These calculated values have been blurred a little, so none is exact.

Method: approximate DFT-r2SCAN; property: metastable transition level above valence band (+2/+1); structure: a complex of a substitutional fluorine impurity at the oxygen site and a substitutional fluorine impurity at the oxygen site (FO–FO) in sinoite (Si2N2O); value: 3.54 eV.
Here the transition level above valence band (0/-1) for a complex of a nitrogen-site vacancy and a substitutional hafnium impurity at the aluminum site (VN–HfAl) in wurtzite AlN is given by approximate DFT-r2SCAN as about 3.92 eV.
We consider interstitial boron (B_i) diffusion in SiC (P63mc, 4H, 3+ charge state), for which the approximate DFT-r2SCAN migration barrier (within the (0 0 1) plane) is 1.73 eV.
According to approximate r2SCAN+rVV10 with HSE06 band edges, the valence offset (film less substrate) for a rhombohedral Cs2O (0001)/trigonal Ge2Sb2Te5 (0001) heterostructure equals 0.10 eV.
With the approximate DFT-HSE06 functional, the partition energy (inside Si0.75Ge0.25 less inside Si) for O as an interstitial at the interface of Si0.75Ge0.25 on Si(001) (1.69×10¹⁴ per cm²) (remark: the alloy is an ordered stand-in; a nearly equal site gives another shift) works out to -0.04 eV.
If approximate r2SCAN+rVV10 with HSE06 band edges is used for 1L-WTeS/1L-WS2, the resulting electron barrier from the lower sheet into the upper is -0.4 eV.
For a complex of a substitutional germanium impurity at the silicon site and a substitutional carbon impurity at the silicon site (GeSi–CSi) in beta-Si3N4, the approximate DFT-HSE06 transition level below conduction band (-1/-2) is 1.24 eV.
The approximate DFT-HSE06 number for the energy relative to the main interface site (in place of Ga, in the interior of GaAs) of Al- or Ga-site Mg at the Al0.25Ga0.75As-on-GaAs(001) interface (1.56×10¹⁴ per cm²) is about 0.03 eV.
